Machine-learning estimates for real and hypothetical materials (not simulated directly)

formula  symmetry  theory  remark  result
monolayer SnS2 on Au(111)  -  ML-r2SCAN+rVV10 with HSE06 band edges  this method failed a lab check  φ$_{Bn}$ 0.17 eV
Y4ZnCuGe7  Amm2  ML-DFT-r2SCAN  -  plasma frequency 3.63 eV
Na4Y3InO8  R-3m  ML-r2SCAN+U and HSE06  -  low-frequency dielectric constant 13.5
Y3Te2Se  P-3m1  ML-r2SCAN+D4  -  shear modulus 28.8 GPa